Predictions of a model fitted to DFT for known or invented materials (not calculations):

Formula; Symmetry; Method; Result
tetragonal C2O12S3; I41, no. 80; ML-r2SCAN+U shifted to the HSE06 gap; refractive index at 589 nm 1.60
monoclinic HfLaN3Sb; P21/m, no. 11; ML-r2SCAN; resistivity times mean free path 40.9 ×10⁻¹⁶ Ω m²